These calculated values have been blurred a little, so none is exact.

Based on approximate r2SCAN, the energy difference ΔE for Si-site substitution in the first Si atomic layer, measured from the main interface site for the Si/Si0.75Ge0.25(001) heterostructure with Te replacing an interfacial Ge or Si atom (1.66×10¹⁴ per cm²) (remark: the alloy is an ordered stand-in) is estimated at 0.0 eV.
For Na in an interfacial interstitial site of the Ge-on-Si(110) heterostructure (1.59×10¹⁴ per cm²), the energy change on moving from the main interface site to an interstitial site in the interface expected from approximate r2SCAN is about 0.0 eV.
For S_Ge or S_Si at the Ge/Si(001) interface (1.69×10¹⁴ per cm²), the approximate r2SCAN energy with respect to the main interfacial site when replacing Ge in the germanium interior is 0.2 eV.
System: a substitutional Te impurity (As or P site) at the In0.5Al0.5As/InP(001) interface (1.43×10¹⁴ per cm²); functional: approximate r2SCAN; energy difference ΔE for As-site substitution in the first In0.5Al0.5As atomic layer, measured from the main interface site: 0.11 eV.
